## Bi4CrTe7 (C2/m)
ML-r2SCAN meta-GGA results
cohesive energy with spin-orbit coupling: 2.28 eV/atom